Estimates, from a fitted model

Columns: ML-estimated band gap [eV]; ML-estimated enthalpy of formation [eV/at.]; ML-estimated mean atomic volume [Å³/atom]
Fe3 K3 O9 Se1 Ti1 2.1 -2.0 14.71
Zn2O0.93In0.07 1.9 -0.9 13.81
PZn1.9Ca0.1N3 3.7 -0.67 10.86
Se2 Sr1 1.8 -1.5 28.1
In7 P4 Sb3 0.57 -0.24 28.9
MoOCl1.94Br0.06 1.6 -1.4 20.1
H3 Tb1 [P-3c1, trigonal] 2.5 -0.62 9.82
Be4 K1 La3 O9 5.4 -3.3 12.44
Cr1 Mo4 Se8 0.60 -0.70 19.42
Rb2PtO3 1.5 -1.2 18.63
Pd3 S8 Ta2 1.2 -0.76 20.0
Tb3GaSe6 2.0 -1.8 25.3
Ba1 Cu1 Dy1 Se3 2.0 -1.8 25.6
Cd3Tb2(SBr4)2 3.4 -1.6 28.8
Hg1 Mo1 O6 Sr2 2.6 -2.3 14.12
Cs1 Mo1 Nb1 O6 3.3 -2.4 16.47
Li1 O7 Sb1 V2 2.0 -2.3 11.38
Li0.49K0.51PbI3 2.2 -1.0 38.8
Ge1 Mg1 Sr1 Te4 1.0 -0.9 32.6
Pr2Te0.36Se1.64O 1.9 -2.7 24.0
Ga1 Ge2 Sb1 Te5 0.63 -0.25 29.5
CsHf0.9W1.1O6 3.6 -2.8 16.22
Mg2 O14 Sb3 Yb3 3.6 -2.7 11.84
Ba3GaCo3PS10 1.6 -1.3 23.2
Cs3 Fe1 Se3 1.7 -1.1 38.4
Sr2.99Ba0.01SbN 1.1 -1.1 27.8
Ge0.4Ba0.6Se 1.8 -1.5 30.9
Cu3Br0.04N0.96O0.396 1.7 0.06 12.87
Ba1 Bi1 Fe1 O4 2.2 -2.0 16.36
RbLaGe5B6O21 5.2 -2.5 12.24
K1 P1 Se4 Sr1 2.8 -1.2 29.7
Bi6Cu2.85Pd0.15S10I [Pnma, orthorhombic] 0.70 -0.36 24.1